LiSn6Pd3Au2 in P-42m by ML-r2SCAN => estimated electronic band gap 0.00 eV
monoclinic Co5Se3 in C2/c, Co vacancy diffusion, path: the easiest by ML-r2SCAN on a learned potential's paths => barrier height for migration 1.24 eV
amorphous Ti0.9Sm0.1O1.19N0.51 on InGaAs2 by ML-r2SCAN with hybrid band edges (remark: a learned potential made the glass; this method failed a lab check; 4f levels left out) => conduction band offset (CBO, Ti0.9Sm0.1O1.19N0.51 minus InGaAs2) 1.11 eV
orthorhombic Co2MgMn2O8(010) surface in Imm2, from the bulk band edges by ML-r2SCAN => valence band maximum below the vacuum level 6.73 eV
amorphous Se36Ge17Te47 by ML-r2SCAN+D3 (remark: a learned potential made the glass) => estimated band gap excluding tail states 1.16 eV
a-(SiO2)0.684(B2O3)0.204(La2O3)0.112 by ML-r2SCAN+rVV10 (remark: a learned potential made the glass) => formation energy relative to the pure elements -2.99 eV/atom
tetragonal CuLuMnS3 in I41/a by ML-r2SCAN => B_0 75 GPa
amorphous SiO2/largely disordered PbTi interface by ML-r2SCAN (remark: a learned potential made the glass) => unrelaxed interfacial separation energy per unit area 0.45 J m-2
amorphous As15Si10S75 by ML-r2SCAN+D3 (remark: a learned potential made the glass) => energy of formation (E_form) -0.18 eV/atom
amorphous Mo95B2N3 at 3.233 g/cm³ by ML-r2SCAN+rVV10 (remark: a learned potential made the glass) => E-modulus 347 GPa
orthorhombic B4CrSm in Pbam by ML-r2SCAN => E_form -0.64 eV/atom
CdIn4As4S in R3m, C on As's site by ML-DD-RSH-CAM (remark: further charges may be stable) => acceptor ionization energy (-1/0) 0.01 eV